Estimated by a model fitted to DFT

- α-Al2O3 (R-3c), complex of the Ti-on-Al substitution and the Ag_Al substitutional defect at nearest-neighbour separation: estimated HSE06 binding energy (positive if they attract) (Ag_Al(-2) + Ti_Al(+1) → Ag_Al–Ti_Al(-1)) 1.28 eV
- monoclinic HfO2 (P21/c), complex of phosphorus replacing a hafnium atom and tantalum in place of one hafnium atom: ML-predicted HSE06 energy lowering upon pairing, P_Hf(+1) + Ta_Hf(+1) → P_Hf–Ta_Hf(+2) 0.19 eV
- rutile GeO2, Al occupying one Ge site in the first coordination shell of Fe occupying one Ge site: ML-predicted HSE06 binding energy associated with Al_Ge(-1) + Fe_Ge(+1) → Al_Ge–Fe_Ge(0) 0.56 eV